# ML estimates for materials that may not exist (not first-principles results)

According to ML-r2SCAN+rVV10, rhombohedral Ag3Ca3TiTe8 (R-3m, rhombohedral) has a wavelength of the reflectance dip of 555 nm.
At the ML-DFT (r2SCAN) level, trigonal Cu7Si2 (P-3m1, trigonal) shows a wavelength of the reflectance dip of 584 nm.
According to ML-DFT (r2SCAN), tetragonal MnGe12 (I4/mmm, tetragonal) has a wavelength of the reflectance dip of 534 nm.
According to ML-DFT (r2SCAN), rhombohedral SrLa3Ir8 (R3m, rhombohedral) has a wavelength of the reflectance dip of 465 nm.
According to ML-DFT (r2SCAN), tetragonal Ag2Ni2Ir2ZnAl (P-4m2, tetragonal) has a wavelength of the reflectance dip of 464 nm.
According to ML-DFT (r2SCAN), tetragonal Te2Ru3Ge4Al (P-4m2, tetragonal) has a wavelength of the reflectance dip of 593 nm.
At the ML-DFT (r2SCAN) level, trigonal SiAg2ZnPd (P3m1, trigonal) shows a wavelength of the reflectance dip of 560 nm.
At the ML-DFT (r2SCAN) level, YMnPt (Imma) shows a wavelength of the reflectance dip of 488 nm.
According to ML-DFT (r2SCAN), rhombohedral MgNi4Zn2 (R-3m, rhombohedral) has a wavelength of the reflectance dip of 413 nm.
At the ML-DFT (r2SCAN) level, hexagonal Sc3PtGa5 (P-62m, hexagonal) shows a wavelength of the reflectance dip of 478 nm.
At the ML-r2SCAN+rVV10 level, monoclinic Sc3Ag3SnSe8 (P21/c, monoclinic) shows a wavelength of the reflectance dip of 557 nm.
At the ML-DFT (r2SCAN) level, CoAuZn5 (P4/mmm) shows a wavelength of the reflectance dip of 499 nm.
According to ML-DFT (r2SCAN), Au3CoRu2Sn3 (P-62m) has a wavelength of the reflectance dip of 478 nm.
According to ML-DFT (r2SCAN), hexagonal GaGe9PtAu (P6mm, hexagonal) has a wavelength of the reflectance dip of 579 nm.
At the ML-DFT (r2SCAN) level, trigonal SnGeTe2S2O2 (P3m1, trigonal) shows a wavelength of the reflectance dip of 507 nm.
At the ML-DFT (r2SCAN) level, orthorhombic Ca5Au2Si2 (Cmce, orthorhombic) shows a wavelength of the reflectance dip of 593 nm.
According to ML-DFT (r2SCAN), tetragonal Sc10Ti4O3 (I4/mmm, tetragonal) has a wavelength of the reflectance dip of 477 nm.
At the ML-DFT (r2SCAN) level, tetragonal Fe2Cr3 (I4/mmm, tetragonal) shows a wavelength of the reflectance dip of 498 nm.
According to ML-r2SCAN+rVV10, monoclinic Y6NTe5 (C2/m, monoclinic) has a wavelength of the reflectance dip of 499 nm.
At the ML-DFT (r2SCAN) level, tetragonal Cu2AuAsTe4 (I-42m, tetragonal) shows a wavelength of the reflectance dip of 561 nm.
According to ML-DFT (r2SCAN), orthorhombic MgZr2N3 (Immm, orthorhombic) has a wavelength of the reflectance dip of 541 nm.
According to ML-DFT (r2SCAN), TaPd4Zn2Ga (P4/mmm) has a wavelength of the reflectance dip of 567 nm.
According to ML-DFT (r2SCAN), orthorhombic NiPd4Au2 (Cmmm, orthorhombic) has a wavelength of the reflectance dip of 454 nm.
At the ML-DFT (r2SCAN) level, rhombohedral Ba9Y14Zn3Ga2Fe2 (R3, rhombohedral) shows a wavelength of the reflectance dip of 506 nm.